Surrogate-model predictions

| Compound | System | Functional | Remark | Result |
|---|---|---|---|---|
| hexagonal La2O3 | Fe_La-S_O complex | ML-predicted HSE06 | shallow levels aren't counted | ε(-2/-3) measured down from the conduction band edge 0.48 eV |
| α-Al2O3 | Sc at a site normally held by Al and a single Sn atom replacing Al side by side | estimated HSE06 | shallow levels aren't counted | -1/-2 transition level relative to the CBM (downward) 0.27 eV |
| cubic diamond (C) | P occupying one C site directly beside Mn at an interstitial site | ML-predicted HSE06 | shallow levels aren't counted | +1/0 level below the conduction band minimum 2.14 eV |
| quartz-type GeO2 | substitutional Ta on the Ge site adjacent to the Sb_Ge substitutional defect | surrogate HSE06 | shallow levels aren't counted | E_C − ε(+2/+1) 1.69 eV |
| fluorite CaF2 | Br on the F site next to Y substituting for Ca | ML-estimated HSE06 | shallow levels aren't counted | transition level below conduction band (+3/+2) 8.58 eV |
| diamond-cubic Ge | Si substituting for Ge as a nearest neighbour of Ag occupying one Ge site | ML-predicted HSE06 | shallow levels aren't counted | ε(-1/-2) measured down from the conduction band edge 0.16 eV |
| cubic Sc2O3 | Fe on the Sc sublattice next to Na at a site normally held by Sc | ML-HSE06 | shallow levels aren't counted | CBM-referenced depth of ε(+1/0) 4.98 eV |
| hexagonal GaN | Ca substituting for Ga immediately neighbouring Mo occupying one Ga site | ML-predicted HSE06 | shallow levels aren't counted | CBM-referenced depth of ε(+2/+1) 1.91 eV |